Machine-learning estimates, not calculations

Crystal & Functional & W_sep [J/m^2] \\
\hline
Im-3m Ta(100) on Cmcm ZrSi(010) & ML-estimated r2SCAN+rVV10 & 3.6 \\